Machine-learning estimates, not calculations

According to surrogate HSE06, the 1NN complex of P substituting for Al with Si occupying one Al site in wurtzite AlN has a charge-neutral pair binding energy of 1.45 eV. At the ML-HSE06 level, Cl at an interstitial site as a nearest neighbour of the Pt-on-Si substitution in silicon shows a complex binding energy with E_F at the conduction band's bottom of 1.37 eV. According to ML-estimated HSE06, a N_i interstitial beside lanthanum substituting for yttrium in bixbyite Y2O3 has a binding energy for La_Y(0) + N_i(-2) → La_Y–N_i(-2) of 0.26 eV. At the estimated HSE06 level, a nearest-neighbor pair of Mg in place of one Ce atom and In at a Ce site in fluorite CeO2 shows a binding energy (positive if they attract) (Fermi level at mid-gap) of 0.08 eV. At the ML-predicted HSE06 level, Cu replacing a Zn atom next to an extra, interstitial Ni atom in wurtzite ZnO [P63mc] shows a binding energy (positive if they attract) (Fermi level at mid-gap) of 0.52 eV. According to ML-predicted HSE06, a single Co atom replacing Si as a nearest neighbour of B occupying one Si site in 4H-SiC has a fixed-charge binding energy for B_Si(-1) + Co_Si(0) → B_Si–Co_Si(-1) of 0.2 eV. At the ML-HSE06 level, a Sc_Hf substitution beside As replacing an O atom in ferroelectric orthorhombic HfO2 shows an energy released by the reaction As_O(-1) + Sc_Hf(-1) → As_O–Sc_Hf(-2) of -0.11 eV. At the surrogate HSE06 level, the C_O-Re_Zr pair in monoclinic ZrO2 shows a binding energy with the Fermi level at the conduction band's bottom of -0.04 eV. At the surrogate HSE06 level, the Re_Zr substitutional defect with a single La atom replacing Hf as its nearest neighbour in HfZrO4 [Pc] (an ordered alloy) shows a binding energy of the -1 complex of 0.2 eV. According to estimated HSE06, one Ni atom in an interstitial position paired with a single Re atom replacing Al at nearest-neighbour distance in θ-Al2O3 [C2/m] has a binding energy evaluated at the conduction band's bottom of 1.03 eV. According to estimated HSE06, a single Lu atom replacing Ga with substitutional Na on the Ga site as its nearest neighbour in wurtzite GaN has a binding energy with pair and constituents neutral of 0.15 eV. At the estimated HSE06 level, Au at a site normally held by Ge next to the Be_Ge substitutional defect in diamond-cubic Ge [Fd-3m] shows a charge-neutral pair binding energy of 0.67 eV. At the ML-estimated HSE06 level, a complex of Be substituting for B and Cl replacing a N atom in hexagonal BN shows a binding energy (positive if they attract) (between neutral defects) of 5.29 eV. According to surrogate HSE06, Ca replacing a Ga atom next to substitutional Si on the O sublattice in β-Ga2O3 has a binding energy with the Fermi level at the conduction band's bottom of -1.01 eV. According to ML-estimated HSE06, La at a site normally held by Sr directly beside Be substituting for Sr in tetragonal SrTiO3 [I4/mcm] has a binding energy (positive if they attract) (Fermi level at the host's own trapped hole's level) of -0.09 eV. At the surrogate HSE06 level, an empty In lattice site and one Zr atom in place of a host In atom on neighbouring sites in zinc-blende InP shows a binding energy in the neutral charge state of 1.24 eV. According to ML-HSE06, the H_i defect in the first coordination shell of the K interstitial in C [Fd-3m] has an energy gain upon H_i(-1) + K_i(+1) → H_i–K_i(0) of 2.03 eV. At the ML-estimated HSE06 level, a single Ti atom replacing Si adjacent to the Te-on-N substitution in orthorhombic Si2N2O shows a binding energy with the Fermi level at mid-gap of 0.64 eV. According to ML-predicted HSE06, one Te atom in an interstitial position in the first coordination shell of In at a site normally held by Zn in ZnTe [F-43m] has a pair binding energy (In_Zn(+1) + Te_i(0) → In_Zn–Te_i(+1)) of 0.17 eV. At the ML-estimated HSE06 level, the Hf_Sn-N_O pair in rutile SnO2 shows a binding energy for Hf_Sn(0) + N_O(+5) → Hf_Sn–N_O(+5) of 0.53 eV. At the estimated HSE06 level, a nearest-neighbor pair of phosphorus replacing an oxygen atom and lithium in place of one germanium atom in tetragonal GeO2 shows a binding energy (positive if they attract) (Li_Ge(-3) + P_O(0) → Li_Ge–P_O(-3)) of 0.46 eV. According to ML-predicted HSE06, one Mo atom in place of a host Ga atom with interstitial Na as its nearest neighbour in zinc-blende GaAs [F-43m] has a neutral complex dissociation energy of 0.73 eV. At the ML-HSE06 level, a nitrogen interstitial beside lanthanum replacing a gallium atom in crystalline InGaZnO4, with Ga and Zn ordered in rows shows a binding energy, neutral complex from neutral partners of 0.12 eV. At the ML-estimated HSE06 level, a C_As substitution paired with Li substituting for B in zinc-blende BAs shows a pair binding energy (C_As(-1) + Li_B(-2) → C_As–Li_B(-3)) of -0.54 eV.